Approximate values from a learned model for materials that may not exist:

- PdTe2/GaSe monolayer junction: ML-r2SCAN+rVV10 with HSE06 band edges (remark: this method failed a lab check) Schottky barrier Φn 1.3 eV
- monolayer WSSe (Se side down) on Zn(10-10): ML-r2SCAN+rVV10 with HSE06 band edges (remark: this method failed a lab check) Schottky barrier Φn 1.0 eV